Surrogate-model predictions

- β-Ga2O3, Te substituting O and migrating via a O vacancy carrying total charge +2: ML-r2SCAN activation energy for migration 2.84 eV
- SiC (P63mc), Ca interstitial carrying total charge +2, 4H: ML-estimated r2SCAN migration enthalpy 2.38 eV
- alpha-Al2O3 (R-3c), Fe at an Al site paired with Na in place of one Al atom: surrogate HSE06 binding energy for Fe_Al(-1) + Na_Al(-2) → Fe_Al–Na_Al(-3) -0.75 eV
- rutile titanium dioxide, vanadium diffusing interstitially, charge state +2: ML-DFT-r2SCAN migration barrier 1.58 eV
- tetragonal ZrO2, Fe on interstitial sites carrying total charge +3: estimated r2SCAN activation energy for migration 1.93 eV
- cubic Y2O3 (Ia-3), vacancy on the O sublattice immediately neighbouring an extra Ni atom between lattice sites: surrogate HSE06 (remark: shallow levels aren't counted) ε(-1/-2) above the valence band maximum 5.38 eV
- diamond-cubic Ge (Fd-3m), V_Ge-Cl_i pair: ML-predicted HSE06 (remark: shallow levels aren't counted) energy of the 0/-1 transition below the conduction band bottom 0.55 eV
- zinc-blende ZnS, O on the S sublattice in the first coordination shell of Mo at a site normally held by Zn: estimated HSE06 (remark: shallow levels aren't counted) charge transition level (0/-1) below the conduction band minimum 0.3 eV